Calculated results with some random noise added

With approximate DFT-HSE06, we obtain for a complex of an Y atom occupying a Zr lattice site and a F interstitial defect in m-ZrO2 (remark: Y_Zr–F_i(0) can rearrange into a lower defect; the host may rearrange around Y_Zr–F_i(0); Y_Zr–F_i can rearrange into a lower defect) a trap level E_t − E_v (0/2-) of 1.52 eV.

With approximate DFT-HSE06, we obtain for a complex of an O atom occupying a C lattice site and a H interstitial defect in 4H-SiC a trap level E_t − E_v (3+/+) of 0.61 eV.

Calculations on a complex of a Be atom occupying an Al lattice site and a Hf atom occupying an Al lattice site in w-AlN with approximate DFT-HSE06 yield a trap level E_t − E_v (0/-) of 5.19 eV.

With approximate DFT-HSE06, we obtain for a complex of an As-on-B antisite and an As-on-B antisite in c-BAs (remark: at or just beyond a band edge in HSE06) a trap level E_t − E_v (0/-) of 2.51 eV.

With approximate DFT-HSE06, we obtain for a complex of a C atom occupying an O lattice site and a H interstitial defect in o-HfO2 in Pca21, orthorhombic a trap level E_t − E_v (3+/+) of 2.42 eV.

With approximate DFT-HSE06, we obtain for a complex of a Si atom occupying a Ga lattice site and a Si atom occupying a Ga lattice site in zinc-blende GaP a trap level E_t − E_v (2+/+) of 2.15 eV.

With approximate DFT-HSE06, we obtain for C on N's site next to Sn on Ga's site in wurtzite GaN in P63mc a trap level E_t − E_v (+/0) of 0.32 eV.

With approximate DFT-HSE06, we obtain for a complex of a F atom occupying an O lattice site and a vacant Zr site in HfZrO4 in Pc, monoclinic (an ordered alloy) (remark: the host may rearrange around F_O–v_Zr(0); F_O–v_Zr can rearrange into a lower defect) a trap level E_t − E_v (0/-) of 1.93 eV.